Surrogate-model predictions

estimated HSE06 gives Sn on Ga's site next to Ta on Ga's site in wurtzite GaN (P63mc) (remark: shallow levels aren't counted) an E(3+/2+) - E_VBM of 2.03 eV.

ML-predicted HSE06 predicts that B_{Si}-Ba_{Si} in zircon-type HfSiO4 (remark: shallow levels aren't counted) has an E(2+/+) - E_VBM of 0.46 eV.

estimated HSE06 gives Fe_{Mg}-N_{i} in rock-salt MgO (remark: shallow levels aren't counted) an E(-/2-) - E_VBM of 6.53 eV.

ML-HSE06 predicts that Be_{Mo}-Ga_{S} in molybdenite (MoS2) (No. 194) (remark: shallow levels aren't counted) has an E(-/2-) - E_VBM of 0.89 eV.

ML-estimated HSE06 gives Al on Si's site next to Ti on Si's site in ZrSiO4 (I41/amd) (remark: shallow levels aren't counted) an E(+/0) - E_VBM of 0.29 eV.

ML-estimated HSE06 predicts that C_{O}-Na_{i} in bixbyite In2O3 (remark: shallow levels aren't counted) has an E(0/-) - E_VBM of 2.6 eV.

estimated HSE06 predicts that Li on Hf's site next to interstitial Hf in monoclinic HfO2 (P21/c) (remark: shallow levels aren't counted) has an E(-/2-) - E_VBM of 5.37 eV.

ML-estimated HSE06 predicts that Au_{Si}-Si_{Ge} in zinc-blende Si0.5Ge0.5 (an ordered alloy) (remark: shallow levels aren't counted) has an E(+/0) - E_VBM of 0.06 eV.

ML-HSE06 gives Ti_{Ca}-V_{F} in fluorite CaF2 (remark: shallow levels aren't counted) an E(+/0) - E_VBM of 7.58 eV.

surrogate HSE06 predicts that Li_{Ga}-Sr_{Ga} in beta-Ga2O3 (remark: shallow levels aren't counted) has an E(0/-) - E_VBM of 1.6 eV.

estimated HSE06 gives Sr_{B}-Li_{i} in h-BN (No. 194) (remark: shallow levels aren't counted) an E(+/0) - E_VBM of 1.2 eV.

estimated HSE06 gives La_{Hf}-O_{Hf} in ordered Hf0.5Zr0.5O2 (No. 7) (an ordered alloy) (remark: shallow levels aren't counted) an E(2+/+) - E_VBM of 0.57 eV.

ML-predicted HSE06 gives Al_{N}-Hf_{Al} in wurtzite AlN (No. 186) (remark: shallow levels aren't counted) an E(+/0) - E_VBM of 3.36 eV.

surrogate HSE06 predicts that W on Al's site next to interstitial Cr in rhombohedral LaAlO3 (R-3c) (remark: shallow levels aren't counted) has an E(7+/6+) - E_VBM of 0.08 eV.

surrogate HSE06 gives Mn on Al's site next to N on O's site in α-Al2O3 (R-3c) (remark: shallow levels aren't counted) an E(2-/3-) - E_VBM of 8.09 eV.

ML-estimated HSE06 predicts that F_{C}-Sb_{Si} in 4H-SiC (remark: shallow levels aren't counted) has an E(2+/+) - E_VBM of 2.04 eV.

estimated HSE06 predicts that O_{Si}-Sb_{Si} in Si-I (remark: shallow levels aren't counted) has an E(0/-) - E_VBM of 1.1 eV.

ML-estimated HSE06 predicts that Re on Si's site next to S on N's site in Si2N2O (Cmc21) (remark: shallow levels aren't counted) has an E(-/2-) - E_VBM of 5.57 eV.

surrogate HSE06 predicts that Na_{Zn}-P_{O} in B4 ZnO (remark: shallow levels aren't counted) has an E(2+/0) - E_VBM of 1.08 eV.

ML-predicted HSE06 gives N_{C}-Fe_{i} in diamond (C) (remark: shallow levels aren't counted) an E(0/-) - E_VBM of 4.72 eV.

estimated HSE06 predicts that As_{Ge}-C_{i} in Ge-I (remark: shallow levels aren't counted) has an E(0/-) - E_VBM of 0.61 eV.

surrogate HSE06 predicts that Cd_{Si}-V_{Si} in low quartz (SiO2) (remark: shallow levels aren't counted) has an E(-/2-) - E_VBM of 3.39 eV.

surrogate HSE06 predicts that Ca on Si's site next to interstitial Cr in beta-Si3N4 (P63/m) (remark: shallow levels aren't counted) has an E(-/2-) - E_VBM of 4.85 eV.

ML-HSE06 gives Cd_{La}-N_{O} in hexagonal La2O3 (No. 164) (remark: shallow levels aren't counted) an E(4+/3+) - E_VBM of 1.45 eV.

surrogate HSE06 gives Mg_{In}-Co_{i} in CuAu-type In0.5Ga0.5As (an ordered alloy) (remark: shallow levels aren't counted) an E(+/0) - E_VBM of 0.36 eV.

ML-predicted HSE06 predicts that K_{Sn}-Mn_{Sn} in romarchite (SnO) (remark: shallow levels aren't counted) has an E(0/-) - E_VBM of 0.5 eV.

surrogate HSE06 predicts that Be on Ti's site next to In on Ti's site in anatase TiO2 (I41/amd) (remark: shallow levels aren't counted) has an E(-/3-) - E_VBM of 1.48 eV.

surrogate HSE06 gives Sn on Zr's site next to Y on Zr's site in monoclinic ZrO2 (P21/c) (remark: shallow levels aren't counted) an E(0/-) - E_VBM of 0.66 eV.

ML-HSE06 gives Mn_{Sr}-Na_{Ti} in tetragonal SrTiO3 (No. 140) (remark: shallow levels aren't counted) an E(0/2-) - E_VBM of 1.12 eV.

ML-HSE06 predicts that K_{Ge}-Sc_{Ge} in α-quartz GeO2 (remark: shallow levels aren't counted) has an E(3-/4-) - E_VBM of 4.16 eV.